Surrogate-model predictions

monoclinic HfO2 (space group P21/c), Sr on Hf's site next to interstitial Cr | estimated HSE06 | binding energy (positive if they attract) (Sr_Hf(-2) + Cr_i(+2) → Sr_Hf–Cr_i(0)) 1.42 eV